Surrogate-model predictions (not simulated directly):

ML-DFT-r2SCAN predicts that In$_2$ScLa$_3$ (No. 65) has an estimated bandgap of 0.00 eV. ML-r2SCAN with HSE06 band edges gives RhO2 on InGaP2(110) (remark: this method failed a lab check) a Schottky barrier height for electrons of 1.05 eV.